According to ML-DFT (r2SCAN), SrCdAs₂O₇ in P1̄, triclinic has an electron effective mass of 0.41 m₀. At the ML-r2SCAN+rVV10 level, GeBr₂ in Pnma, orthorhombic shows an electron effective mass of 0.54 m₀.